At the ML-r2SCAN+rVV10 with HSE06 band edges level, As(01-12)/monolayer GeSe (remark: this method failed a lab check) shows an n-type Schottky barrier height of 1.2 eV.
According to an ML model of a learned potential, a-Ga23As42Te7Se28 has a mass density (ρ) of 4.7 g/cm^3.
At the ML-r2SCAN+rVV10 with HSE06 band edges level, Pnma SnS(100) on Fm-3m BaO(100) shows a valence-band edge of SnS above that of BaO of 1.2 eV.
According to ML-DFT-r2SCAN, a-HfSiO4 covered by crystalline TcW, interfacial oxygen 2 nm⁻² (remark: a learned potential made the glass) has an unrelaxed work of separation of 1.6 J/m^2.
According to an ML model of a dielectric-dependent hybrid with spin–orbit coupling, the BiYO3/LaLuO3 heterojunction, coherently strained to (001)-oriented Sr0.5Pb0.5HfO3 (remark: this method failed a lab check) has a valence-band edge of BiYO3 above that of LaLuO3 of 0.6 eV.
At the ML model of the study of adsorption in HSE06 (starting from r2SCAN's structures) level, the (110) facet of Sr2Fe2O7 (Fd-3m) shows a ΔE_ads(CO) at the HSE06 level of -1.2 eV.
At the ML-DFT-r2SCAN level, Hf2Ag2N (R-3m) shows an estimated energy band gap of 0.0 eV.
According to ML-r2SCAN+U, CaNiPt2O6 (Cmmm) (remark: without LO-TO splitting) has a highest phonon wavenumber at q = 0 (without LO–TO splitting) of 714 1/cm.
At the ML-DFT-r2SCAN level, K3SrNp2O9 (P3m1) shows a compression modulus of 75 GPa.
According to ML-DFT-r2SCAN, the Zr impurity in Pt at T = 550 K has a grain boundary segregation free energy of -0.2 eV.
According to ML-DFT-r2SCAN, BeTe(110) covered by Hf5Ge3 has an interfacial energy γ of 0.8 J/m^2.
According to ML-r2SCANh, SrCaSc2O5 (P4/mmm) (remark: without LO-TO splitting) has a highest phonon wavenumber at q = 0 (without LO–TO splitting) of 737 1/cm.
At the ML-r2SCAN+D3 level, a-Si7Sb42Te51 (remark: a learned potential made the glass) shows an energy of formation (E_form) of 0.0 eV per atom.
At the ML-r2SCAN+rVV10 with HSE06 band edges level, CuAu(101) on LiNbO3(11−20) (lithium niobate structure) shows an n-type Schottky barrier height of 1.0 eV.
At the ML-DFT-r2SCAN level, a-Si0.8Al0.2O1.629N0.181 (remark: a learned potential made the glass) shows an energy of formation (E_form) of -2.7 eV per atom.
According to ML-DFT-r2SCAN, K10Hf5Mg4Zn6Se5S20 (R3) has an E_f of -1.5 eV per atom.